* Mg2BrN3 [Cmc2_1, No. 36]: ML-DFT (r2SCAN) Debye temperature from the first moment of the phonon density of states 799 K
* Mg2Si3 (20-1) surface [C2/m, No. 12]: ML-DFT (r2SCAN) estimated Eg(surface) 0.57 eV
* La2Tb3Y6Hg4Pd6 [Pmc2_1, No. 26]: ML-DFT (r2SCAN) imaginary dielectric function ε2 (interband only) at 2 eV 15.6
* Ac3Al2CrO9 [P-3m1, No. 164], V_{O}⁰: ML-r2SCAN+U vacancy-induced Δμ_tot 0.000 μB
* NiCu4 [P2/m, No. 10]: ML-DFT (r2SCAN) net magnetic moment μ 0.001 μ_B/atom
* FePtSi2 [P21/m]: ML-DFT (r2SCAN) volume per atom 13.3 Å3/atom
* Li2TeOF4 [R3m, No. 160]: ML-DFT (r2SCAN) effective mass of holes in the c direction 9.2 m₀
* RhCaS4 [C2/m, No. 12]: ML-r2SCAN+rVV10 lowest plasmon energy 17.7 eV
* CsSnSbBr6 [P312, No. 149]: ML-r2SCAN+rVV10 cohesion energy calculated with SO coupling 2.61 eV atom⁻¹
* CaO [F-43m], (110) surface, from the bulk band edges: ML-hybrid DFT (HSE06) E_vac − E_CBM 0.20 eV
* Sr2Ca2Si5O12 [P2_1/m, No. 11]: ML-r2SCAN + SOC r2SCAN band gap with spin-orbit coupling 3.81 eV
* HgCd2Se3 [Cc, No. 9]: ML-r2SCAN+rVV10 phonon free energy at 1000 K -528 meV per atom
* C10H10Na2O8S2 [P2_1/c, No. 14]: ML-r2SCAN+rVV10 stiffness coefficient c66 7.7 GPa
* Pd2GaY [Pmmn, No. 59]: ML-DFT (r2SCAN) R(633 nm) 60.5 %
* CaCu2SnSe4 [I-42m, No. 121]: ML-DFT (r2SCAN) volume per atom 26.1 Å3/atom
* Na2In2GeTe6 [Cc, No. 9]: ML-r2SCAN+rVV10 density 4.79 g cm⁻³